Surrogate-model predictions

Calculations on the Te_O-Zr_Hf pair in monoclinic HfO2 with estimated HSE06 yield a binding energy of the pair in charge state +6 of 0.06 eV.
Calculations on a nearest-neighbor pair of a Si vacancy and Ag replacing a Si atom in Si-I with ML-estimated HSE06 (remark: shallow levels aren't counted) yield a thermodynamic charge transition level (0/-1) from the valence band of 0.41 eV.
With estimated HSE06, we obtain for the C_O-F_O pair in cubic Sc2O3 (space group Ia-3) (remark: shallow levels aren't counted) a CBM-referenced depth of ε(+5/+3) of 3.2 eV.
Calculations on a complex of the Al_Ga substitutional defect and Na occupying one Ga site at nearest-neighbour separation in zinc-blende GaP with estimated HSE06 yield a reaction energy gain for Al_Ga(0) + Na_Ga(0) → Al_Ga–Na_Ga(0) of 0.13 eV.
With ML-predicted HSE06, we obtain for Be on B's site next to Ge on B's site in bulk hexagonal BN (remark: shallow levels aren't counted) a location of ε(+1/0) above the valence band edge of 0.06 eV.
Calculations on Mg in place of one Y atom paired with Sr at an Y site in bixbyite Y2O3 with estimated HSE06 yield a binding energy (positive if they attract) (Mg_Y(-1) + Sr_Y(-1) → Mg_Y–Sr_Y(-2)) of -0.09 eV.
Calculations on the first-neighbour pair formed by Be substituting for Zr and interstitial Cr in Hf0.5Zr0.5O2 in hafnia's polar orthorhombic form, with Hf and Zr in alternate (001) planes with ML-predicted HSE06 yield a neutral binding energy of 6.4 eV.
With ML-HSE06, we obtain for Ge at a site normally held by Zr paired with W at a site normally held by Zr at nearest-neighbour distance in monoclinic ZrO2 a charge-neutral pair binding energy of 0.2 eV.
Calculations on a Ca_In substitution next to an O atom at an interstitial site in bixbyite In2O3 with ML-estimated HSE06 yield a binding energy (attraction positive) for Ca_In(-1) + O_i(+1) → Ca_In–O_i(0) of 1.09 eV.
With surrogate HSE06, we obtain for B on Ge's site next to Zn on Ge's site in germanium a binding energy (attraction positive) for B_Ge(-1) + Zn_Ge(-2) → B_Ge–Zn_Ge(-3) of -0.6 eV.
Calculations on As(O) diffusing via V(O) with charge -1 in hafnon, HfSiO4 with surrogate r2SCAN yield a migration enthalpy of 4.01 eV.
Calculations on the +1 state of Sb(i) in ZnTe (space group F-43m) (zinc-blende) with ML-estimated HSE06 yield a migration barrier of 0.62 eV.
Calculations on the B interstitial with charge -1 in garnet Y3Al5O12 with surrogate r2SCAN yield an activation energy for migration of 1.2 eV.
With ML-estimated HSE06, we obtain for the V_Zn defect and interstitial Fe on neighbouring sites in wurtzite ZnO an equilibrium binding energy at the conduction band's bottom of 2.91 eV.
Calculations on the Ga_F-O_F complex in fluorite CaF2 with ML-estimated HSE06 yield a binding energy (positive if they attract) (Ga_F(+4) + O_F(+1) → Ga_F–O_F(+5)) of 0.21 eV.
Calculations on Ga on Si's site next to Ge on C's site in 4H-SiC with ML-estimated HSE06 yield a binding energy (positive if they attract) (Fermi level at the conduction band's bottom) of -0.2 eV.
With ML-estimated HSE06, we obtain for a complex of carbon in place of one oxygen atom and an O_i interstitial in alpha-quartz SiO2 a binding energy (positive if they attract) (between neutral defects) of 4.55 eV.
Calculations on N_int with charge -3 in ZnS (zinc-blende) with ML-predicted r2SCAN yield a hopping barrier for long-range diffusion of 1.65 eV.
With surrogate HSE06, we obtain for the Sn_Al-Ti_Al pair in α-Al2O3 (remark: shallow levels aren't counted) a distance of the 0/-1 level below the conduction band of 2.35 eV.
With surrogate HSE06, we obtain for Mg replacing a Si atom beside a Ca_Si substitution in β-Si3N4 an association energy for Ca_Si(-2) + Mg_Si(-2) → Ca_Si–Mg_Si(-4) of -2.06 eV.
With surrogate HSE06, we obtain for Be substituting for La and Zn substituting for La on neighbouring sites in hexagonal La2O3 (space group P-3m1) (remark: shallow levels aren't counted) a transition level above valence band (-2/-4) of 4.87 eV.
Calculations on In at a P site next to S in place of one P atom in zinc-blende InP with estimated HSE06 yield a reaction energy gain for In_P(-1) + S_P(+1) → In_P–S_P(0) of 0.31 eV.
With ML-estimated HSE06, we obtain for N on S's site next to interstitial Li in bulk 2H-WS2 a stabilization energy of the pair in N_S(-1) + Li_i(+1) → N_S–Li_i(0) of 0.92 eV.
With ML-estimated HSE06, we obtain for an Y atom occupying an In site beside a Li_In substitution in InGaZnO4 (space group P2/m) (an ordered alloy) a binding energy at E_F = the conduction band's bottom of 0.13 eV.